Machine-learning estimates, not calculations

{"formula": "P63/mmc Mg(10-11) on I-42d CdSiAs2(101)", "xc": "ML-predicted r2SCAN+rVV10", "remark": "this method failed a lab check: work of separation", "work of separation (WoS) [J/m²]": 1.01}